Surrogate-model predictions

Ibam V6Si5(010) on P6422 TaSi2(10-11) | ML-r2SCAN+rVV10 | work of separation 4 J/m²
Co2Si (001) [Pnma] covered by Mo3Si (100) [Pm-3n] | ML-r2SCAN+rVV10 | work of separation 4.3 J/m²
LaZn (110) [Pm-3m] covered by LaGa2 (0001) [P6/mmm] | ML-r2SCAN+rVV10 | work of separation 2.5 J/m²
Au(111) on V2C(111) (ζ-Fe2N structure) | ML-r2SCAN+rVV10 (remark: this method has passed no lab check, and failed one on pairs that react) | work of separation 2.9 J/m²